formula  space group  method  plasma energy [eV]
Al1 As2 Rh3 Ti3  P2/m  ML-r²SCAN  1.94
Cu5 La4 Pt2  P2/m  ML-r²SCAN  3.28